The numbers that follow are not calculations or measurements: all are machine-learned estimates of what the specified method would give. Some random noise has been added.

For the film-substrate work of separation (including relaxation, with the impurity remaining on the surface where it is more stable) of RuAl(110) bonded to rock salt-type VC(001) with F at a coverage of 0.17 ML in between (remark: not checked against measurements), ML-r2SCAN yields 1.49 J/m2.
For the AgMg(110)/TiSi-ended Mn5Si3-type Ti5Si3(10-11) stack with 9.0e14 atoms/cm² of B between the layers (remark: this method has passed no lab check, and failed one on pairs that react), the ML-r2SCAN+rVV10 work of separation (relaxed separated slabs minus the joined interface, per unit area, with the impurity on its preferred side) is about 2.10 J/m².
Our ML-r2SCAN+rVV10 estimate of the relaxed separation energy per unit area for the interface between Ag(111) and Al-ended 211 MAX-type Ti2AlC(0001) containing O at a dose of 4.7e14 cm^-2 (remark: this method has passed no lab check, and failed one on pairs that react) is about 1.8 J/m².
For In(101) in contact with LiF(001) (rock salt structure) across an interface containing 1.33 ML of O (remark: not checked against measurements), ML-r2SCAN gives the relaxed film-substrate work of separation as 0.5 J/m2.
We report the ML-r2SCAN relaxed separation work for Sb(0001) bonded to MoO2(010) (tugarinovite structure) with an amount of S equivalent to 2.14 ML in between (remark: not checked against measurements) as 0.1 J/m2.
If ML-r2SCAN is used for B-ended aluminium diboride-type TaB2(0001) coated with Tl(0001), with 13.5 atoms/nm² of O at the boundary (remark: not checked against measurements), the resulting relaxed adhesion energy (work per area to split the interface, minimized over which surface keeps the impurity) is about 0.29 J/m².
The ML-r2SCAN number for the film-substrate work of separation (including relaxation, with the impurity remaining on the surface where it is more stable) of In(101) on rock salt-type HfC(001) with N at a coverage of 0.83 ML between them (remark: not checked against measurements) is 1.02 J/m2.
For the interface between Al(111) and VB(101) (CrB structure) containing 4.4 atoms of F per square nanometre (remark: not checked against measurements), ML-r2SCAN gives the relaxed work of separation (impurity left on the energetically preferred surface) as 2.59 J/m².
ML-r2SCAN work of separation (relaxed, with the impurity staying on whichever surface gives the lower energy) for In(101) deposited over 9.7 atoms of Mn per square nanometre on LiF(110) (rock salt structure) (remark: not checked against measurements): about 0.60 J/m2.
System: the RuAl(110)/WC-ended W2C(110) (ζ-Fe2N structure) stack with 1.1e15 N atoms per square centimetre between the layers (remark: this method has passed no lab check, and failed one on pairs that react); functional: ML-r2SCAN+rVV10; work of separation after relaxation: 2.44 J/m².
The ML-r2SCAN value of the work of separation (relaxed, with the impurity staying on whichever surface gives the lower energy) for the Pd(001)/MgO(110) (rock salt structure) interface after the addition of H at a coverage of 0.40 ML (remark: not checked against measurements) is about 1.3 J/m².
Using ML-r2SCAN, we find that the relaxed work of separation for Cu(111) on MgGa2O4(001) (spinel structure) with 0.67 ML of F trapped beneath the film (remark: not checked against measurements) is 0.53 J/m².
At the ML-r2SCAN level, the relaxed work of separation (impurity left on the energetically preferred surface) for the Bi(0001)/NiSi(210) (MnP structure) stack with 2.1e14 H atoms per square centimetre between the layers (remark: not checked against measurements) is 0.5 J/m².
The value we adopt for the ML-r2SCAN+rVV10 relaxed work of separation (cost per unit area of detaching the film, with the impurity on the more favourable face) of Cd(0001) deposited over 6.6e14 atoms/cm² of Zr on tetragonal zirconia-type ZrO2(101) (remark: this method failed a lab check: a work of adhesion's change between two substrates) is 2.1 J/m2.
At the ML-r2SCAN+rVV10 level, the relaxed work of separation (impurity left on the energetically preferred surface) for an overlayer of CuAu(101) on Si-ended La2SiO5(010) (X1 oxyorthosilicate structure) with Zr at 0.20 monolayer coverage at the buried interface (remark: this method failed a lab check: a work of adhesion's change between two substrates) is 1.69 J/m2.
This section concerns the interface between Ag(001) and Ta-ended Ta2B(001) (CuAl2 structure) containing 1.2e15 Cl atoms per square centimetre (remark: this method has passed no lab check, and failed one on pairs that react), whose interfacial work of separation (both surfaces relaxed, impurity retained by the one that binds it more strongly) in ML-r2SCAN+rVV10 is 0.5 J/m2.
The relaxed separation energy per unit area that ML-r2SCAN assigns to the Cu(111)-on-V2O5(001) (shcherbinaite structure) interface carrying 7.3 atoms of N per square nanometre (remark: not checked against measurements) is 0.0 J/m².
